ML-r²SCAN with HSE06 band edges predicts that Au on Sc's site in Au3ScO6 (P-1) (remark: further charges may be stable) has an ε(+1/0) − Ev of 0.90 eV.
ML-DD-RSH-CAM predicts that the carbon vacancy (V(C)) in RbSeCN (Pnma, No. 62) (remark: further charges may be stable) has an ε(+1/0) − Ev of 1.54 eV.
ML-r²SCAN+rVV10 with HSE06 band edges predicts that the sulfur vacancy (V(S)) in BaSrTiS4 (P21/m, No. 11) (remark: further charges may be stable) has an ε(+1/0) − Ev of 2.63 eV.
ML-DD-RSH-CAM predicts that bromine incorporated on the sulfur sublattice (Br(S)) in GdLuS3 (Cmcm, No. 63) (remark: further charges may be stable) has an ε(+1/0) − Ev of 1.73 eV.